Please note that all values here are machine-learned estimates of the indicated method's results, not actual calculations or measurements. Some random noise has been added.

Question: For a single C interstitial attached to a vacancy whose nearest neighbours include two Sb in Si (elemental silicon), what is the trapping energy (energy released when the neutral cluster binds one more neutral interstitial) in surrogate DFT-HSE06? Answer: about 4.16 eV.
Modelling the defect in Si made by adding the Fe_i defect to a complex of one vacancy and four As on adjoining lattice sites (remark: all defects neutral) with surrogate DFT-HSE06, one finds that the incremental interstitial binding energy is about 1.61 eV.
The surrogate DFT-HSE06 value of the attachment energy (one extra neutral interstitial joining a neutral cluster, positive if bound) for the complex formed when an interstitial S atom joins a dopant-vacancy complex of composition Zn4V in α-germanium is 5.0 eV.
The short answer is that the surrogate DFT-HSE06 binding energy (positive if they attract) (between neutral defects) for the lithium-zirconium pair (Li_Si–Zr_i) in zinc-blende Si0.5Ge0.5 (ordered alloy structure) is 2.8 eV.
